Machine-learning estimates:

With ML-r2SCAN+U, we obtain for KZrNiF7 [Pnna] a mean electron mass of 32 m_e.

Calculations on AcSc2N3 [P-3m1] with ML-r2SCANh yield a predicted band gap of 0.71 eV.

With ML-r2SCAN, we obtain for the amorphous HfSiO₄/crystalline BaScN₂ interface, interfacial oxygen 4.5 nm⁻² (remark: a learned potential made the glass; this method failed a lab check) an effective work function of 3.98 eV.

With ML-r2SCAN+rVV10 with HSE06 band edges, we obtain for Mn on Th's site in ThCl4 [I41/amd] (remark: further charges may be stable) a transition level above valence band (0/-1) of 1.55 eV.

With ML-r2SCAN+rVV10, we obtain for the (100) surface of In2Te2PbSe2 [Pnnm] an ionization energy of 5.62 eV.

Calculations on LiIn₂Se₃ [Cm] with ML-r2SCAN+rVV10 yield a bulk modulus of 29.0 GPa.

Calculations on YNb₂N₄(010) surface [Cmcm] with an ML model of the study of adsorption in HSE06+D4 (starting from r2SCAN's structures) yield an adsorption energy of OH by HSE06+D4 of -1.56 eV.

With ML-r2SCAN+rVV10 with HSE06 band edges, we obtain for the hexagonal MoSe₂(0001)/half-Heusler DyNiSb(100) heterojunction (remark: 4f levels left out) a valence offset (film less substrate) of -0.86 eV.

Calculations on KP₄N₇ [Cc] with ML-r2SCAN yield a mean electron mass of 1.01 m_e.

Calculations on Pb₂Bi₂S₅(011̄2) surface [P3̄m1] with ML-vdW-DF3-opt2 yield an ionization energy of 5.10 eV.

Calculations on MgGaSbTe [Pca2₁] with ML-r2SCAN+rVV10 yield a static permittivity of 10.9.

Calculations on Tb₂RhAl₃(011̄2) surface [R3̄m] with ML-r2SCAN yield a surface energy of 1.46 J/m2.

Calculations on a-Si₂₂Te₃₈S₄₀ with ML-r2SCAN+D3 (remark: a learned potential made the glass) yield a predicted gap without tail states of 1.59 eV.

Calculations on Zr(0001) on top of orthorhombic perovskite-structured YAlO₃(010) with ML-r2SCAN+rVV10 with HSE06 band edges yield an electron barrier of 3.15 eV.

With ML-r2SCAN on a learned potential's paths, we obtain for vacancy-mediated Mo self-diffusion in dimolybdenum nitride (Mo₂N) [P3̄1m] (path: the easiest) a migration barrier of 2.32 eV.

Calculations on Sr₁₀As₂Se₇(201) surface [C2/m] with ML-r2SCAN yield a surface energy of 0.54 J/m2.

Calculations on MoCu3In12 [P4/mmm] with ML-r2SCAN yield a predicted band gap of 0.00 eV.

Calculations on the (0001) surface of ScHfN [P-6m2] with ML-r2SCAN yield a work function of 4.22 eV.

Calculations on Fe₇₃B₁₇P₁₀ metallic glass with ML-r2SCAN (remark: a learned potential made the glass) yield a formation energy of -0.05 eV/atom.

Calculations on Y₃Al₈ [Immm] with ML-r2SCAN yield a plasma frequency of 3.78 eV.

Calculations on amorphous 51.4Al₂O₃·32.1Ta₂O₅·16.5HfO₂ with ML-r2SCAN with HSE06's shift (remark: a learned potential made the glass; this method failed a lab check) yield a predicted Tauc gap of 4.96 eV.

Calculations on interstitial Zn (Znᵢ) diffusion in Zn₃As₂O₈ [C2/c] (ion charge: 2, path: the easiest) with ML-r2SCAN on a learned potential's paths yield a migration barrier of 0.67 eV.

Calculations on amorphous Al59Si33As8 oxide with ML-r2SCAN+rVV10 (remark: a learned potential made the glass) yield a Young's modulus of 104 GPa.

With ML-HSE06, we obtain for Li₉InAsPdO₉ [P1̄] a predicted band gap of 2.48 eV.